Crystal, Space group, System, Theory, Result
La₂₅O₃₈, P1, -, ML-DFT-r2SCAN, electron effective mass m* 7.4 mₑ
Be₂CaGe₂, P4/nmm, -, ML-DFT-r2SCAN, predicted energy gap 0.00 eV
ScTaNbNi2, I-4m2, -, ML-DFT-r2SCAN, E_f -0.20 eV/atom
KRb3Hf12Sc4C4N16, R3m, (11-20) surface, ML-DFT-r2SCAN, surface energy σ 1.90 J m⁻²